Machine-learning estimates, not calculations

When V_Hf-mediated Fe_Hf diffusion in polar orthorhombic hafnium oxide in Pca2₁, orthorhombic (charge state -4) is calculated with surrogate hybrid DFT (HSE06), the migration barrier is 2.54 eV. We ran ML-estimated hybrid DFT (HSE06) on C on O's site next to interstitial Cu in α-Al2O3 in R-3c (remark: shallow levels aren't counted) and found that its transition level above valence band (-1/-3) is 8.07 eV. When nickel interstitial migration in diamond-cubic silicon in Fd3̄m, cubic (charge state +1) is calculated with estimated DFT (r2SCAN), the migration barrier is 0.14 eV. We ran surrogate hybrid DFT (HSE06) on Ga on Si's site next to Sn on C's site in 3C-SiC in F-43m (remark: shallow levels aren't counted) and found that its transition level above valence band (+2/+1) is 0.06 eV.